Machine-learning estimates, not calculations

polar orthorhombic HfO2, complex of a single Mn atom replacing Hf and the N-on-O substitution at nearest-neighbour separation by estimated HSE06 (remark: shallow levels aren't counted) => ε(+3/+2) above the valence band maximum 1.41 eV